ML-DFT-r2SCAN predicts that Co3Sr2BaP3 (space group P-3m1) has a Young's modulus of 94 GPa.
ML-DFT-r2SCAN gives Rh6Cu16CoY9 (space group C2/m) a rms Fermi velocity of 3.4 ×10⁵ m/s.
ML-DFT-r2SCAN predicts that AgSn2SbPdAu4 (space group P21/m) has a lowest plasma frequency of 4.8 eV.
ML-DFT-r2SCAN predicts that V4FeC4 (space group I4/mmm) has a size of the spin polarisation at Fermi level of 0 %.
ML-DFT-HSE06 predicts that the (001) face of zinc pyroarsenate (space group C2/m) (from the bulk band edges) has an electron affinity of 5.0 eV.
ML-r²SCAN+U shifted to the HSE06 gap gives CeNa3Br6 (space group C2) a birefringence at long wavelengths of 0.013.
ML-r²SCAN and HSE06 predicts that Tc4Mg3CaO12 (space group R-3m) has a reflectance below the gap of 0.17.
ML-DFT-r2SCAN gives Al4Si3O12 (space group Cmcm) a hole Frohlich coupling of 6.
ML-r²SCAN+rVV10 gives Fd-3m TiW(100) [bcc (100)] on F-43m InSb(110) an interface dipole of -0.5 eV.
ML-DFT-r2SCAN gives TlKO2 (space group I41/amd) a strongest infrared line's intensity of 1164 km/mol.
ML-r²SCAN+U gives Cr3Mn4ScF17 (space group Imm2) (at 300 K) a four phonon percent of heat carrying phonons scattering of 19.
ML-DFT-r2SCAN predicts that MgNi4Pt (space group P6/mmm) has a colour CIELAB (L*) of 83.
ML-DFT-r2SCAN gives Ga3Zn8Ca3 (space group Immm) an interband ε2 (5 eV) of 4.7.
ML-r²SCAN+rVV10 predicts that Ga2MnTeS3 (space group P1) (at 300 K) has a lattice thermal conductivity in 100 nm grains of 3.4 W/(m K).
ML-r²SCAN+rVV10 shifted to the HSE06 gap predicts that Ag2TlLaCl6 (space group R3) has a refractive index at 589 nm (across c) of 1.9.
ML-DFT-r2SCAN predicts that TiS3Ge2C2 (space group P3m1) has an interband ε2 (1 eV) of 5.4.
ML-DFT-r2SCAN predicts that Cu11Ni2Te12Pd23 (space group Pmm2) has a least unscreened plasma energy over polarisations of 2.1 eV.
ML-DFT-r2SCAN predicts that Al2BiLaO6 (space group Imm2) (at 300 K) has a heat capacity weighted anharmonic linewidth percent of frequency of 3.5.
ML-DFT-r2SCAN gives Fe6N2Al (space group P-62m) an interband ε2 (5 eV) of 8.0.
ML-r²SCAN+rVV10 and r²SCAN predicts that YInSeS (space group P-6m2) has a strongest infrared line's intensity of 922 km/mol.
ML-DFT-r2SCAN predicts that Ra3Ni2Zn2 (space group C2/m) has an interband ε2 (1.5 eV) of 18.
ML-DFT-r2SCAN predicts that NbLaC (space group P4/nmm) has a lowest plasmon of 13 eV.
ML-r²SCAN with HSE06's shift gives amorphous Si85W15 oxide (remark: a learned potential made the glass; this method failed a lab check) a refractive index at 633 nm of 1.55.
ML-DFT-r2SCAN gives Hf2PdAu (space group Amm2) a reflectance (650 nm) of 56 %.